Neural-network predictions for real and hypothetical materials (not simulated directly).

Formula & Symmetry & Theory & E$_{form}$ [eV per atom] \\
\hline
Al$_3$As$_{14}$In$_3$Ti$_{14}$ & I4/mmm & ML-r2SCAN+rVV10 & -0.83 \\
CuLaSn$_3$ & Cmmm & ML-r²SCAN & -0.47 \\
HfO$_8$Pd$_3$ & Ia$\bar{3}$ & ML-HSE06 & -1.07 \\
Bi$_4$CaS$_7$ & C2/m & ML-vdW-DF-cx & -0.68 \\